{"formula": "N8F8O3", "sg": "P-1", "xc": "ML-r2SCAN+rVV10 shifted to the HSE06 gap", "Abbe number": 30.8}
{"formula": "Na2MoO2F4·H2O", "sg": "P212121", "xc": "ML-r2SCAN+rVV10 shifted to the HSE06 gap", "Abbe number": 38.9}
{"formula": "Ba3Y2F12", "sg": "P4/mbm, tetragonal", "xc": "ML-r2SCAN shifted to the HSE06 gap", "Abbe number": 95}
{"formula": "Sr4N2IF", "sg": "R-3m", "xc": "ML-r2SCAN+rVV10 shifted to the HSE06 gap", "Abbe number": 9.6}
{"formula": "CaSn(InO3)2", "sg": "P-62m, hexagonal", "xc": "ML-r2SCAN shifted to the HSE06 gap", "Abbe number": 29.4}
{"formula": "ZnFe2CoPO8", "sg": "P3, trigonal", "xc": "ML-r2SCAN+U shifted to the HSE06 gap", "Abbe number": 14.0}
{"formula": "C4H2ClF6N3O", "sg": "P-1, triclinic", "xc": "ML-r2SCAN+rVV10 shifted to the HSE06 gap", "Abbe number": 25.2}
{"formula": "La3TlZr4O14", "sg": "R-3m, rhombohedral", "xc": "ML-r2SCAN shifted to the HSE06 gap", "Abbe number": 28.7}
{"formula": "SrMgCe(PO4)2", "sg": "P-1, triclinic", "xc": "ML-r2SCAN+U shifted to the HSE06 gap", "Abbe number": 65}
{"formula": "C10H13BrS6O3", "sg": "P-1", "xc": "ML-r2SCAN+rVV10 shifted to the HSE06 gap", "Abbe number": 17.6}
{"formula": "C16H18Cu3In2O18P4", "sg": "P-1", "xc": "ML-r2SCAN+rVV10 shifted to the HSE06 gap", "Abbe number": 28.8}
{"formula": "SrTi(AlO3)2", "sg": "P2_1, monoclinic", "xc": "ML-r2SCAN shifted to the HSE06 gap", "Abbe number": 42.9}